Estimates, from a fitted model

For each compound: ML-estimated total thermal conductivity [W/(m K)]; ML-estimated incompressibility [GPa]
FeAl2, 9, 134
Tm4ErAsS10, 0.9, 74
PbSiTeO6, 3.6, 117
ErLa3Se6, 1.0, 68
BaV4PrCs3O14, 1.1, 41.4
SrBa3F8, 3.1, 59
NaGd(WO4)2, 2.9, 107
NiZnS2O8, 3.4, 78